Neural-network predictions.

Task: estimate the ML-r²SCAN result for HoNbO4 (#13).
Answer: shear-wave speed c_s 3.12 km s⁻¹

Task: estimate the ML-r2SCAN+U result for Ca2GaAsO6 (R3).
Answer: lattice vibrational free energy at 600 K -35 meV per atom

Q: What does ML-r²SCAN give for HfVCo2Ir2Al2 (#115)?
A: The lowest Drude plasma frequency is 2.07 eV.

Task: estimate the ML-r²SCAN result for La2Rh7 (R-3m).
Answer: imaginary part of the dielectric constant due to interband transitions at 3 eV 16.1

Task: estimate the ML-r2SCAN+rVV10 result for cubic InAs(110) covered by hexagonal AlB2(10-12).
Answer: smallest cross-interface atomic separation 2.17 Å

Task: estimate the ML-r²SCAN result for a Sr2GdGaS5(010) slab (#36).
Answer: estimated forbidden gap width at the crystal surface 1.37 eV

Q: What does ML-r²SCAN give for PdOsTe4 (#10)?
A: The elastic stiffness constant C66 is 30.9 GPa.

Task: estimate the ML-r2SCAN+U result for Sr3Mn2HfO9 (#5).
Answer: energy of formation including the spin-orbit interaction -2.95 eV atom⁻¹

Task: estimate the ML-r²SCAN result for BaSnGe (Pmm2).
Answer: density of states at the Fermi level with spin-orbit coupling 0.263 per eV per atom

Q: What does ML-r²SCAN give for CaYAu5Ga2 (#123)?
A: The mean imaginary part of the interband dielectric function from 800 to 2500 nm is 36.4.

Task: estimate the ML-DD-r2SCANH with spin-orbit coupling result for KCu2NbS4 (Ama2).
Answer: smallest vertical gap relative to the band gap E_g, both from DD-r2SCANH 0.032 eV

Q: What does ML-r2SCAN+rVV10 give for Cs3Ce2PaS6 (#12)?
A: The magnetisation μ_0M is 0.110 T.

Task: estimate the ML-r2SCAN+U shifted to the HSE06 gap result for Fe2O3(OH)3 (P-1).
Answer: static electronic birefringence 0.269

Q: What does ML-r²SCAN give for Y2RhZn3Ga4 (#124)?
A: The unscreened free-carrier plasma energy ħω_p is 4.85 eV.

Q: What does ML-r2SCAN+rVV10 give for Ti23MoN25Br12F11 (#25)?
A: The energy distance from the lowest conduction band to the next is 0.17 eV.

Q: What does ML-r2SCAN+rVV10 give for La3Ce9Y4As14 (#65)?
A: The density of states at the Fermi level with spin-orbit coupling is 0.70 per eV per atom.